{"formula": "rhombohedral FeOsPt9Rh4", "sg": "R3m, #160", "xc": "ML-DFT-r2SCAN", "absorption cross section per unit volume of a small sphere in water from 400 to 700 nm [μm²/μm³]": 9}
{"formula": "orthorhombic Ca3Au2Bi2", "sg": "Cmmm, #65", "xc": "ML-r²SCAN+rVV10", "absorption cross section per unit volume of a small sphere in water from 400 to 700 nm [μm²/μm³]": 22}
{"formula": "rhombohedral La2ZnIr3", "sg": "R-3m, #166", "xc": "ML-DFT-r2SCAN", "absorption cross section per unit volume of a small sphere in water from 400 to 700 nm [μm²/μm³]": 13}
{"formula": "rhombohedral Zn5Ga3", "sg": "R-3m, #166", "xc": "ML-DFT-r2SCAN", "absorption cross section per unit volume of a small sphere in water from 400 to 700 nm [μm²/μm³]": 3.8}
{"formula": "V2SbO2", "sg": "I4/mmm", "xc": "ML-DFT-r2SCAN", "absorption cross section per unit volume of a small sphere in water from 400 to 700 nm [μm²/μm³]": 19}
{"formula": "monoclinic PdSnAs", "sg": "P21/c, #14", "xc": "ML-DFT-r2SCAN", "absorption cross section per unit volume of a small sphere in water from 400 to 700 nm [μm²/μm³]": 10}
{"formula": "tetragonal Hf4GaNi6Ge2C2", "sg": "P4/mmm, #123", "xc": "ML-DFT-r2SCAN", "absorption cross section per unit volume of a small sphere in water from 400 to 700 nm [μm²/μm³]": 14}
{"formula": "tetragonal Ca2Ni4BiSb3", "sg": "P-4m2, #115", "xc": "ML-DFT-r2SCAN", "absorption cross section per unit volume of a small sphere in water from 400 to 700 nm [μm²/μm³]": 21}